Surrogate-model predictions

1. PtAl(111) (P2_13)/Ba2NF(01-12) (R-3m) interface: estimated r2SCAN+rVV10 (remark: this method failed a lab check: work of separation) W_sep 1.53 J m-2
2. P6/mmm YCo5(0001) on R-3m RbPrSe2(10-14): estimated r2SCAN+rVV10 (remark: this method failed a lab check: work of separation) W_sep 1.49 J m-2
3. Pm-3m TaIr3(110) on Fm-3m Ca(100): estimated r2SCAN+rVV10 W_sep 3.14 J m-2
4. Ni2Si(101) (Pnma)/YPt3(110) (Pm-3m) interface: estimated r2SCAN+rVV10 W_sep 4.21 J m-2
5. YH2(110) (Fm-3m)/CaCN2(01-12) (R-3m) interface: estimated r2SCAN+rVV10 (remark: this method failed a lab check: work of separation) W_sep 1.43 J m-2
6. Co2Si(100) (Pnma)/BaMoO3(100) (Pm-3m) interface: estimated r2SCAN+rVV10 W_sep 3.08 J m-2
7. Fd-3m HfW2(111) on P-3m1 Co2AlSi2(11-20): estimated r2SCAN+rVV10 W_sep 4.6 J m-2
8. NiSb2(101) (Pnnm)/RuB2(001) (Pmmn) interface: estimated r2SCAN+rVV10 W_sep 2.48 J m-2
9. interface between CuZn(110) and LaInO3(010): estimated r2SCAN+rVV10 (remark: this method failed a lab check: a work of adhesion's change between two substrates) W_sep 2 J m-2
10. interface between CuPd(110) and Nb2C(01−11): estimated r2SCAN+rVV10 (remark: this method has passed no lab check, and failed one on pairs that react) W_sep 3.6 J m-2
11. Fm-3m Al(111) on Pm-3m FeNi3(100): estimated r2SCAN+rVV10 W_sep 4.66 J m-2
12. LaMg2(111) (Fd-3m)/Y2C(10-14) (R-3m) interface: estimated r2SCAN+rVV10 W_sep 1.5 J m-2
13. CeO2(111) (Fm-3m)/Bi2Ti4O11(201) (C2/c) interface: estimated r2SCAN+rVV10 W_sep 1.06 J m-2
14. In(110) (I4/mmm)/Fe2B(001) (I4/mcm) interface: estimated r2SCAN+rVV10 W_sep 2.55 J m-2
15. CuSe2(101) (Pnnm)/NbIr(110) (P4/mmm) interface: estimated r2SCAN+rVV10 W_sep 3.66 J m-2
16. Pm-3n Mo3Si(111) on Pm-3n Mo3Ge(100): estimated r2SCAN+rVV10 W_sep 4.79 J m-2
17. Pm-3m MgAg(110) on Fm-3m Na2Se(111): estimated r2SCAN+rVV10 (remark: this method failed a lab check: work of separation) W_sep 0.4 J m-2
18. Pm-3m AuZn(110) on R3m NiS(02-21): estimated r2SCAN+rVV10 W_sep 1.51 J m-2
19. Ru4Si3(001) (Pnma)/MgTi2O5(110) (Cmcm) interface: estimated r2SCAN+rVV10 (remark: this method failed a lab check: work of separation) W_sep 1.25 J m-2
20. GaPO4(0001) (P3_121)/Ge(100) (Fd-3m) interface: estimated r2SCAN+rVV10 W_sep 1.29 J m-2
21. YSb(100) (Fm-3m)/CaS(100) (Fm-3m) interface: estimated r2SCAN+rVV10 (remark: this method failed a lab check: work of separation) W_sep 0.4 J m-2
22. R-3 ZnSnF6(01-12) on P-3m1 HfSe2(0001): estimated r2SCAN+rVV10 W_sep 0.15 J m-2
23. BaHfN2(001) (P4/nmm)/FeP2(101) (Pnnm) interface: estimated r2SCAN+rVV10 W_sep 1.18 J m-2
24. PtCoO2(0001) (R-3m)/MgO2H2(0001) (P-3m1) interface: estimated r2SCAN+rVV10 (remark: this method failed a lab check: work of separation) W_sep 1.15 J m-2
25. Fm-3m Co2MnGa(110) on Fm-3m AcH2(111): estimated r2SCAN+rVV10 W_sep 2.06 J m-2
26. TaSi2(0001) (P6_422)/YCu5(0001) (P6/mmm) interface: estimated r2SCAN+rVV10 W_sep 4.29 J m-2
27. Pb(111) (Fm-3m)/Ni2Si(101) (Pnma) interface: estimated r2SCAN+rVV10 W_sep 2.09 J m-2
28. Ti(10-10) (P6_3/mmc)/TiB(210) (Pnma) interface: estimated r2SCAN+rVV10 W_sep 4.42 J m-2
29. Fm-3m PbS(100) on Pbca PdSe2(001): estimated r2SCAN+rVV10 W_sep 0.46 J m-2
30. FeAl6(001) (Cmcm)/Ho(10-11) (P6_3/mmc) interface: estimated r2SCAN+rVV10 W_sep 3.02 J m-2
31. TiN(100) (Fm-3m)/Ag(110) (Fm-3m) interface: estimated r2SCAN+rVV10 W_sep 1.28 J m-2
32. TiTc(110) (Pm-3m)/VTc(110) (Pm-3m) interface: estimated r2SCAN+rVV10 W_sep 6.54 J m-2